Estimated by a model fitted to DFT

We ran ML-predicted HSE06 on the 1NN complex of one Y atom in place of a host Al atom with Fe at a site normally held by Al in alpha-Al2O3 (R-3c) (remark: shallow levels aren't counted) and found that its transition level above valence band (0/-1) is 4.2 eV.
When the 1NN complex of the Co interstitial with the Fe interstitial in BN (F-43m) is calculated with estimated HSE06 (remark: shallow levels aren't counted), the location of ε(0/-1) above the valence band edge is 5.2 eV.
We ran surrogate HSE06 on In occupying one Zr site with substitutional Si on the Hf site as its nearest neighbour in Hf0.5Zr0.5O2 in hafnia's polar orthorhombic form, with Hf and Zr in alternate (001) planes (remark: shallow levels aren't counted) and found that its (+2/+1) level measured from the valence band maximum is 0.45 eV.
We ran ML-HSE06 on As on the Ga sublattice and Sn at a site normally held by In on neighbouring sites in InGaZnO4 (P2/m) (an ordered alloy) (remark: shallow levels aren't counted) and found that its thermodynamic +3/+1 level above the valence band is 2.41 eV.
When a single Be interstitial and one C atom in place of a host O atom on neighbouring sites in wurtzite ZnO (P63mc) is calculated with ML-predicted HSE06 (remark: shallow levels aren't counted), the +2/+1 level, VBM-referenced is 0.57 eV.
When Na on Ga's site next to a vacancy of N in wurtzite GaN is calculated with surrogate HSE06 (remark: shallow levels aren't counted), the +1/-1 ionization level above the VBM is 1.31 eV.
We ran ML-estimated HSE06 on the Ba_Zr-P_O pair in monoclinic ZrO2 (remark: shallow levels aren't counted) and found that its -1/-3 charge-state transition energy above the VBM is 3.31 eV.
We ran ML-predicted HSE06 on Pd on Si's site next to interstitial vanadium (V, which isn't a vacancy) in diamond cubic Si (Fd-3m) (remark: shallow levels aren't counted) and found that its (0/−) charge transition level above the VBM is 0.93 eV.
We ran ML-estimated HSE06 on a complex of Ge in place of one C atom and substitutional In on the Si sublattice in 3C-SiC (F-43m) (remark: shallow levels aren't counted) and found that its thermodynamic +1/0 level above the valence band is 0.44 eV.
We ran ML-estimated HSE06 on Na on Si's site next to interstitial H in α-quartz SiO2 (P3221) (remark: shallow levels aren't counted) and found that its +1/0 level relative to the VBM is 1.11 eV.
We ran ML-predicted HSE06 on the Ca_Sn-Nb_Sn pair in rutile SnO2 (remark: shallow levels aren't counted) and found that its location of ε(0/-1) above the valence band edge is 0.85 eV.
When a single S atom replacing O and a single Na atom replacing Hf side by side in hafnon (HfSiO4) is calculated with ML-HSE06 (remark: shallow levels aren't counted), the energy of the -1/-3 transition above the valence band top is 2.98 eV.
When a single Ga atom replacing P next to interstitial K in zinc-blende InP is calculated with ML-predicted HSE06 (remark: shallow levels aren't counted), the transition level above valence band (+1/0) is 0.56 eV.
We ran estimated HSE06 on the Hf_i defect directly beside Ti substituting for Hf in baddeleyite-type HfO2 (remark: shallow levels aren't counted) and found that its transition level above valence band (+4/+3) is 2.73 eV.
We ran ML-HSE06 on an extra C atom between lattice sites paired with one Ca atom in place of a host Al atom at nearest-neighbour distance in wurtzite AlN (remark: shallow levels aren't counted) and found that its thermodynamic charge transition level (0/-1) from the valence band is 2.91 eV.
When the As_F-Mg_Ca pair in alpha-CaF2 is calculated with ML-HSE06 (remark: shallow levels aren't counted), the thermodynamic -1/-2 level above the valence band is 5.9 eV.